Approximate values: calculated results with some random noise added.

If approximate DFT-HSE06 is used for the Ga–Sb complex (Ga_Si–Sb_Si) in c-elemental silicon, the resulting pair binding energy for neutral defects (> 0 is attractive) is 2.1 eV.
The approximate DFT-HSE06 dopant energy at the interface relative to that in bulk In₀.₅Ga₀.₅As for Mg in place of Al, Ga or In at the interface of In0.5Al0.5As on In0.5Ga0.5As(001) (1.44×10¹⁴ per cm²) is about -0.01 eV.
As for the In₀.₁₈₇₅Al₀.₃₇₅Ga₀.₄₃₇₅N/GaN heterojunction on GaN(0001) (remark: this method failed a lab check: barrier for holes), the valence band step from GaN to In₀.₁₈₇₅Al₀.₃₇₅Ga₀.₄₃₇₅N with approximate HSE06 with spin–orbit coupling comes out at about 0.01 eV.
The ΔE_seg (bulk Si → interface) for F as an interstitial at the interface of Si0.5Ge0.5 on Si(111) (1.95×10¹⁴ per cm²) (remark: the alloy is an ordered stand-in), according to approximate DFT-r2SCAN, is 0.0 eV.
When Caᵢ migration in dicopper oxide (Pn3̄m, cuprite, q=+2) is treated with approximate DFT-HSE06, the migration energy (Em) for three-dimensional transport is 0.4 eV.
